LiO(10-10) on top of TlAlF<sub>4</sub>(001)
functional: ML-r2SCAN+rVV10 with HSE06 band edges
band offset VBM(LiO) − VBM(TlAlF<sub>4</sub>): 1.8 eV

RbLi6OsO6 in Pnma
functional: ML-r²SCAN
shear modulus: 49 GPa

Er4Bi2O9 in P1
functional: ML-HSE
optical permittivity ε<sub>opt</sub>: 4.1

lithium strontium chromium selenide Li<sub>2</sub>SrCr<sub>2</sub>Se<sub>5</sub> in #156
functional: ML-r²SCAN
m<sub>e</sub>*: 1.0 m₀

PbHf<sub>0.25</sub>Zr<sub>0.75</sub>O<sub>3</sub>–BaZrO<sub>3</sub> heterointerface (substrate: LaInO<sub>3</sub>(001))
functional: an ML model of a dielectric-dependent hybrid+SOC
remark: this method failed a lab check
band offset VBM(PbZr<sub>0.75</sub>Hf<sub>0.25</sub>O<sub>3</sub>) − VBM(BaZrO<sub>3</sub>): 1.1 eV

strontium manganese tin telluride SrMnSn<sub>2</sub>Te<sub>4</sub> in #139, (0 0 1) slab, from the bulk band edges
functional: ML-HSE
ionisation energy: 4.3 eV

intermetallic La<sub>3</sub>Mg<sub>2</sub>Sn<sub>4</sub>(2 0 -1) slab in #12
functional: ML-r²SCAN
surface energy: 0.8 J/m2

P4mm PbTiO3(100) on Pnma GeS(100)
functional: ML-r2SCAN+rVV10 with HSE06 band edges
band offset VBM(PbTiO<sub>3</sub>) − VBM(GeS): -1.2 eV

monolayer PtTe2 on HfSiS
functional: ML-r2SCAN+rVV10 with HSE06 band edges
remark: this method failed a lab check
Schottky barrier Φ<sub>n</sub>: 0.8 eV

intermetallic GdPd<sub>4</sub>Al in #65
functional: ML-r²SCAN
shear modulus: 52 GPa

HfGeSe4 in Cmc21, at 300 K
functional: ML-r2SCAN+rVV10
lattice thermal conductivity without isotope scattering: 6 W m⁻¹ K⁻¹

LiYS<sub>2</sub>(0001) (R-3m) covered by NdS(100), coincidence cell 2
functional: ML-r2SCAN+rVV10 with HSE06 band edges
remark: this method failed a lab check; 4f levels left out
Schottky barrier Φ<sub>n</sub>: 0.0 eV

SrTiN<sub>2</sub>(001) on top of Ga<sub>2</sub>AsP(100) [zincblende (110)]
functional: ML-r2SCAN+rVV10 with HSE06 band edges
band offset VBM(SrTiN<sub>2</sub>) − VBM(Ga<sub>2</sub>AsP): -0.2 eV

Bi<sub>6</sub>CuBSe<sub>10</sub>S in #19, vacant Se site, at the allowed chemical potentials that minimize its formation energy
functional: ML-r2SCAN with HSE06 band edges
remark: further charges may be stable
defect formation energy with E<sub>F</sub> halfway between the VBM and CBM: 0.9 eV

glassy Si<sub>0.59</sub>Y<sub>0.37</sub>Ti<sub>0.04</sub>O<sub>1.146</sub>N<sub>0.446</sub>
functional: ML-r²SCAN
remark: a learned potential made the glass
formation energy: -2.7 eV atom⁻¹

thallium iridate pyrochlore(1 1 1) slab
functional: ML-RPBE
chlorine adsorption energy calculated with the RPBE functional: -0.4 eV

C2/m CuAl(001) on R-3m RbTbSe2(0001)
functional: ML-r2SCAN+rVV10 with HSE06 band edges
remark: this method failed a lab check; 4f levels left out
Schottky barrier Φ<sub>n</sub>: 2.6 eV

NaTaO<sub>3</sub>(010)/RuAl(110) interface
functional: ML-r2SCAN+rVV10 with HSE06 band edges
Schottky barrier Φ<sub>n</sub>: 0.4 eV

a-Fe<sub>71</sub>Hf<sub>19</sub>Co<sub>10</sub>
functional: ML-r²SCAN
remark: a learned potential made the glass
formation energy: 0.0 eV atom⁻¹

Ge–a-Sn<sub>0.6</sub>Zr<sub>0.4</sub>O<sub>2</sub> interface
functional: ML-r2SCAN with hybrid band edges
remark: a learned potential made the glass; this method failed a lab check
electron barrier height: 0.4 eV

RbK2CrO4 in Fmm2
functional: ML-r2SCAN+U
shear modulus: 16 GPa

GeRuSiO<sub>6</sub>(1 0 -1) slab in #4, from the bulk band edges
functional: ML-r2SCAN+U
ionisation energy: 6.9 eV

La<sub>2</sub>GeI<sub>2</sub>(0001) covered by TiO(001)
functional: ML-r2SCAN+rVV10 with HSE06 band edges
remark: this method failed a lab check
Schottky barrier Φ<sub>n</sub>: -0.2 eV

barium cobalt oxide BaCoO<sub>2</sub> in #131
functional: ML-r²SCAN
valence-band hole effective mass: 3 m₀

Li5PO in P31m
functional: ML-HSE
predicted bandgap: 2.4 eV

CeSi7O16 in Fmmm
functional: ML-HSE
predicted bandgap: 3.7 eV

GeSe(001) on top of Si(111), coincidence cell 3
functional: ML-r2SCAN+rVV10 with HSE06 band edges
band offset VBM(GeSe) − VBM(Si): 0.0 eV

MgCaBaSbP(1 3 1) slab in #36, from the bulk band edges
functional: ML-HSE
ionisation energy: 3.6 eV

lithium gallium niobium oxide Li<sub>7</sub>GaNb<sub>2</sub>O<sub>10</sub> in #2
functional: ML-r²SCAN
E<sub>form</sub>: -2.5 eV atom⁻¹

Zr(10-10)/TmOI(001) stack
functional: ML-r2SCAN+rVV10
remark: this method failed a lab check
W<sub>sep</sub>: 0.5 J/m2

HgIn(01-12)/LuRh<sub>2</sub>(110) stack
functional: ML-r2SCAN+rVV10
remark: this method failed a lab check
W<sub>sep</sub>: 2.9 J/m2

nickel manganese selenide NiMn<sub>2</sub>Se<sub>4</sub> in #12
functional: ML-r²SCAN
E<sub>form</sub>: -0.6 eV atom⁻¹